Surrogate-model predictions

silver aluminum telluride (101) with a zinc oxide (101̄0) overlayer
functional: surrogate r2SCAN+rVV10
work of separation: 0.88 J/m2

Fm-3m TaC(100) on P21/m ZrTe3(001)
functional: surrogate r2SCAN+rVV10
work of separation: 0.84 J/m2